# Values estimated by a neural network for real and hypothetical materials (not first-principles results)

* indium phosphate (InPO₄) in No. 152: ML-DFT (r2SCAN) shear modulus 20.1 GPa
* PdS2 in R-3m: ML-r2SCAN+D4 shear modulus 22.5 GPa